Machine-learning estimates, not calculations

Crystal  Space group  System  Theory  Result
hafnon, HfSiO4  -  C on Hf's site next to a vacancy of Si  ML-estimated HSE06  binding energy of the +1 complex 1.72 eV
HfO2  Pca21  Lu_Hf-Ti_Hf pair  ML-estimated HSE06  binding energy (positive if they attract) (Lu_Hf(-1) + Ti_Hf(-1) → Lu_Hf–Ti_Hf(-2)) -0.11 eV
w-AlN  -  nearest-neighbour configuration of a single H interstitial and one Fe atom in place of a host Al atom  ML-estimated HSE06  E_B (neutral) 2.35 eV
monoclinic ZrO2  -  complex of C substituting for Zr and S substituting for O  ML-HSE06  complex binding energy for total charge +4 3.79 eV
bixbyite Y2O3  -  Na_Y substitution beside substitutional Hf on the Y sublattice  ML-HSE06  fixed-charge binding energy (q = -1) 0.67 eV
diamond cubic Si  Fd-3m  V_Si-Ni_i pair  estimated HSE06  E_B (neutral) 1.33 eV
cubic Sc2O3  -  complex of substitutional La on the Sc sublattice and a missing O atom  ML-estimated HSE06  binding energy (positive if they attract) (La_Sc(0) + v_O(+1) → La_Sc–v_O(+1)) 0.34 eV
quartz-type GeO2  -  Cu_Ge-Si_O pair  ML-estimated HSE06  binding energy (positive if they attract) (Cu_Ge(-2) + Si_O(0) → Cu_Ge–Si_O(-2)) 2.62 eV
β-Ga2O3  -  zinc replacing a gallium atom next to a K_i interstitial  ML-predicted HSE06  fixed-charge binding energy (q = 0) 0.73 eV
theta-Al2O3  -  W_Al-V_O pair  surrogate HSE06  neutral complex dissociation energy 1.39 eV
cubic diamond (C)  -  extra Li atom between lattice sites and a single F interstitial on neighbouring sites  ML-predicted HSE06  binding energy evaluated at mid-gap 2.02 eV
4H-SiC  P63mc  Be on C's site next to Pd on C's site  ML-predicted HSE06  reaction energy gain for Be_C(-1) + Pd_C(+1) → Be_C–Pd_C(0) 1.94 eV
wurtzite ZnO  -  nearest-neighbor pair of a F_i interstitial and a germanium atom occupying a zinc site  estimated HSE06  binding energy for Ge_Zn(+2) + F_i(-1) → Ge_Zn–F_i(+1) 1.1 eV
wurtzite GaN  -  Ge_Ga-La_Ga pair  ML-predicted HSE06  binding energy for all-neutral constituents 0.11 eV
bixbyite In2O3  Ia-3  interstitial Co next to interstitial Li  ML-predicted HSE06  binding energy of the pair in charge state +3 -0.61 eV
quartz (SiO2)  P3221  N_i interstitial beside Y at a Si site  surrogate HSE06  stabilization energy of the pair in Y_Si(-1) + N_i(0) → Y_Si–N_i(-1) 0.65 eV